Learned estimates of DFT results (not calculations)

Compound  Method  Remark  Electron barrier from the first layer into the second [eV]
CaSnO3–Sr0.5Ba0.5ZrO3 heterointerface grown on CaSnO3(001)  an ML model of a dielectric-dependent hybrid + spin-orbit coupling  this method failed a lab check  0.89
β-AlIn0.25Ga0.75O3/β-Al0.75In0.5Ga0.75O3 on β-Ga2O3(001)  an ML model of a dielectric-dependent hybrid + spin-orbit coupling  this method failed a lab check  -0.48
LaGaO3/La0.5Y0.5LuO3 on SrZr0.25Sn0.75O3(001)  an ML model of a dielectric-dependent hybrid + spin-orbit coupling  this method failed a lab check  1.56
Sr0.5Ba0.5TiO3–KNbO3 heterointerface grown on SrHf0.25Ti0.75O3(001)  an ML model of a dielectric-dependent hybrid + spin-orbit coupling  this method failed a lab check  -0.55
AgSbO3–AgNb0.5Ta0.5O3 heterointerface grown on NdGaO3(001)  an ML model of a dielectric-dependent hybrid + spin-orbit coupling  this method failed a lab check  1.70
SrHfO3–BiIn0.25Ga0.75O3 heterointerface grown on BaTiO3(001)  an ML model of a dielectric-dependent hybrid + spin-orbit coupling  this method failed a lab check  -1.77
Pb0.5Ba0.5TiO3–KNbO3 heterointerface grown on KNb0.5Sb0.5O3(001)  an ML model of a dielectric-dependent hybrid + spin-orbit coupling  this method failed a lab check  -0.40
SrGe0.75Hf0.25O3–LaY0.75Ga0.25O3 heterointerface grown on AgNb0.75Sb0.25O3(001)  an ML model of a dielectric-dependent hybrid + spin-orbit coupling  this method failed a lab check  2.13
β-Al0.25In0.5Ga1.25O3–β-AlGaO3 heterointerface grown on β-In0.25Ga1.75O3(010)  an ML model of a dielectric-dependent hybrid + spin-orbit coupling  this method failed a lab check  1.24
Ba0.5Pb0.5Sn0.75Ti0.25O3/KTa0.5Nb0.5O3 on SrTiO3(001)  an ML model of a dielectric-dependent hybrid + spin-orbit coupling  this method failed a lab check  -1.17
β-Ga1.25Al0.75O3–β-Al1.25In0.25Sc0.5O3 heterointerface grown on β-Al1.25In0.25Ga0.5O3(001)  an ML model of a dielectric-dependent hybrid + spin-orbit coupling  this method failed a lab check  0.60
AgTaO3–Pb0.5Ba0.5TiO3 heterointerface grown on LaAlO3(001)  an ML model of a dielectric-dependent hybrid + spin-orbit coupling  this method failed a lab check  -0.32
PbGe0.75Hf0.25O3–BaSnO3 heterointerface grown on Sr0.5Pb0.5HfO3(001)  an ML model of a dielectric-dependent hybrid + spin-orbit coupling  this method failed a lab check  -0.87
LaLu0.5Ga0.5O3–PbGe0.75Hf0.25O3 heterointerface grown on NdScO3(001)  an ML model of a dielectric-dependent hybrid + spin-orbit coupling  this method failed a lab check  -3.10
β-AlGa0.75In0.25O3–β-Al0.5In0.25Ga1.25O3 heterointerface grown on β-Al1.5In0.25Ga0.25O3(001)  an ML model of a dielectric-dependent hybrid + spin-orbit coupling  this method failed a lab check  -0.35
BiAl0.5Sc0.5O3/Ba0.5Ca0.5Hf0.75Ge0.25O3 on GdScO3(001)  an ML model of a dielectric-dependent hybrid + spin-orbit coupling  this method failed a lab check  1.76
AgTaO3/SrSnO3 on Ba0.5Ca0.5Zr0.5Hf0.5O3(001)  an ML model of a dielectric-dependent hybrid + spin-orbit coupling  this method failed a lab check  -0.15
BaTiO3–PbTiO3 heterointerface grown on KSbO3(001)  an ML model of a dielectric-dependent hybrid + spin-orbit coupling  this method failed a lab check  0.11
β-Al0.75In0.5Ga0.75O3–β-AlGaO3 heterointerface grown on β-Al0.75Ga1.25O3(010)  an ML model of a dielectric-dependent hybrid + spin-orbit coupling  this method failed a lab check  1.28
SrSnO3–Bi0.5La0.5ScO3 heterointerface grown on PrScO3(001)  an ML model of a dielectric-dependent hybrid + spin-orbit coupling  this method failed a lab check  0.88
BiAl0.75Sc0.25O3/LaAlO3 on NdGaO3(001)  an ML model of a dielectric-dependent hybrid + spin-orbit coupling  this method failed a lab check  1.54
β-Ga0.75Al1.25O3–β-In0.5Al1.5O3 heterointerface grown on β-Ga2O3(−201)  an ML model of a dielectric-dependent hybrid + spin-orbit coupling  this method failed a lab check  -0.03
β-Al1.25Ga0.75O3/β-Al0.75In0.5Ga0.75O3 on β-Ga2O3(010)  an ML model of a dielectric-dependent hybrid + spin-orbit coupling  this method failed a lab check  -1.34
KTa0.5Nb0.5O3/BaTiO3 on LSAT(001)  an ML model of a dielectric-dependent hybrid + spin-orbit coupling  this method failed a lab check  0.29
PbTiO3–Ba0.5Sr0.5Sn0.25Ti0.75O3 heterointerface grown on LaScO3(001)  an ML model of a dielectric-dependent hybrid + spin-orbit coupling  this method failed a lab check  0.16
Ca0.5Ba0.5TiO3–SrTi0.25Sn0.75O3 heterointerface grown on BiScO3(001)  an ML model of a dielectric-dependent hybrid + spin-orbit coupling  this method failed a lab check  1.13
β-Al0.75In0.5Ga0.75O3/β-Al0.75Ga1.25O3 on β-Al1.25Ga0.75O3(001)  an ML model of a dielectric-dependent hybrid + spin-orbit coupling  this method failed a lab check  0.79
Ba0.5Sr0.5Zr0.25Sn0.75O3/SrZr0.5Sn0.5O3 on PbSnO3(001)  an ML model of a dielectric-dependent hybrid + spin-orbit coupling  this method failed a lab check  1.64
β-Ga1.5Al0.5O3–β-In0.25Al0.75GaO3 heterointerface grown on β-Ga2O3(010)  an ML model of a dielectric-dependent hybrid + spin-orbit coupling  this method failed a lab check  0.04
β-Ga2O3–β-In1.25Al0.75O3 heterointerface grown on β-Ga2O3(−201)  an ML model of a dielectric-dependent hybrid + spin-orbit coupling  this method failed a lab check  -0.02
β-Ga1.5In0.5O3–β-In0.5Al0.5GaO3 heterointerface grown on β-Ga2O3(001)  an ML model of a dielectric-dependent hybrid + spin-orbit coupling  this method failed a lab check  0.30
β-AlSc0.5In0.5O3–β-Ga0.75Al1.25O3 heterointerface grown on β-Al0.25Ga1.75O3(−201)  an ML model of a dielectric-dependent hybrid + spin-orbit coupling  this method failed a lab check  0.09